# Approximate values from a learned model for real and hypothetical materials (not first-principles results)

With ML-r2SCAN and r2SCAN+rVV10, we obtain for BeW<sub>2</sub>O<sub>5</sub>(SeO<sub>3</sub>)<sub>2</sub> [P-1] a static permittivity of 13.2.
With ML-r2SCAN+U and HSE06, we obtain for breathing pyrochlore CuInCr<sub>4</sub>Se<sub>8</sub> a static permittivity of 12.1.
Calculations on CaMo<sub>2</sub>O<sub>4</sub>(TaO<sub>4</sub>)<sub>2</sub> [P2<sub>1</sub>/c] with ML-r2SCAN meta-GGA yield a static permittivity of 20.8.
Calculations on YHfTaO6 [P312] with ML-r2SCAN meta-GGA yield a static permittivity of 23.1.